compound; symmetry; system; method; remark; result
Ba2Sr4Ce3Zr3O18; Fm-3m, #225; -; ML-r2SCAN; -; vibrational Helmholtz energy A_vib at 600 K -97 meV atom⁻¹
chromium; Fddd, #70; -; ML-r2SCAN; -; optical reflectivity R at 550 nm 53.9 %
TiTl2PtCl8; P3m1, #156; -; ML-r2SCAN+rVV10 shifted to the HSE06 gap; -; optical birefringence (λ → ∞) 0.072
CaMg2As2; P-3m1, #164; -; ML-r2SCAN; -; highest long-wavelength LO phonon frequency ωLO 319 1/cm
hexagonal TaSi2 (10-10)/tetragonal Zr2Ni (211) interface, coincidence cell 3; -; -; ML-r2SCAN+rVV10; -; ΔΦ (TaSi2 relative to Zr2Ni) 0.21 eV
Sr3ZrSe5; C2/c, #15; -; ML-r2SCAN; -; cell volume per atom 29.1 A^3/atom
Tl2CrCoMo3S11; C2, #5; -; ML-r2SCAN+rVV10 shifted to the HSE06 gap; -; α_dir(589 nm) 11.2 per μm
SrCaCrVO6; Pc, #7; -; ML-r2SCAN+U; -; transverse acoustic velocity 4.61 km s⁻¹
ordered Mg0.25Hg0.75Te; P-43m, #215; Ni_Mg; ML-r2SCAN+rVV10 with HSE06 band edges; further charges may be stable; trap depth Ec − Et (0/-) 0.06 eV
VHoGe2; P21/m, #11; -; ML-r2SCAN; 4f moments left out; spontaneous magnetization 0.000 T
Y11Ga3Cu7Ge9Pd6; P3m1, #156; -; ML-r2SCAN; -; transverse contraction ratio 0.278
K2LiInMo3O12; P21, #4; -; ML-r2SCAN; -; me* (DOS) 8.0 m_e